A fitted model's guesses

[ML-DFT-HSE06] amorphous Al0.73Sc0.14Si0.13O1.565 (remark: a learned potential made the glass): predicted band gap (tail states included) = 5.45 eV